These calculated values have been blurred a little, so none is exact.

For reference, the approximate r2SCAN (VASP, relaxed) segregation energy from the bulk for B in a void of the film (site 2, with 1 Ti and 2 Si as neighbours) at a contact of amorphous Ti0.50Si0.50 on Si, sample 4 is about -0.79 eV.
For the arsenic impurity occupying silicon site 7 in plane 5, surrounded by 4 Si, at an amorphous Ti0.50Si0.50 contact on silicon (wide sample 1), the approximate HSE06 + spin-orbit coupling segregation energy from the bulk is about -0.48 eV.
The predicted segregation energy from the bulk for Se_Ge in the film at the a-Ti0.50Ge0.50/Ge interface (sample 2, site 7, neighbors: 4 Ti, 1 Ge), using approximate r2SCAN (Ansatz, on VASP's structure), is about -2.90 eV.
The segregation energy from the bulk for C for Ge in the film (site 5, with 4 Ti, 1 Ge and 1 Si as neighbours) at a contact of amorphous Ti0.50(Si,Ge)0.50 on Si0.5Ge0.5, sample 5, according to approximate r2SCAN (VASP, relaxed), is about -0.96 eV.
